Estimated by a model fitted to DFT

The Cu_Hf-Cr_i complex in polar orthorhombic HfO2 was studied in ML-estimated HSE06 (remark: shallow levels aren't counted), where its E_C − ε(+1/0) equals 3.8 eV.
Within estimated HSE06, a vacant Si site beside P replacing a Si atom in 4H-SiC is found to have a pair binding energy for a Fermi level at the valence band's top of 0.03 eV.